crystal, symmetry, system, theory, remark, result
Sr2PtZn, R3m, (0001) surface, an ML model of the study of adsorption in HSE06+D4 (starting from r2SCAN's structures), -, F adsorption energy (HSE06+D4) -2.81 eV
Td-MoTe2/ML MoSi2N4 contact, -, -, ML-r2SCAN+rVV10, -, work per unit area to rigidly separate the interface 0.27 J m⁻²
monoclinic Na3GeTeSe2, P21/c, -, ML-r2SCAN+rVV10, without LO-TO splitting, maximum zone-center phonon frequency (no LO-TO splitting) 307 cm^-1
amorphous Zr0.8P0.2O1.9/GaN interface, -, -, ML-r2SCAN with hybrid band edges, a learned potential made the glass; this method failed a lab check, electron tunneling barrier 1.84 eV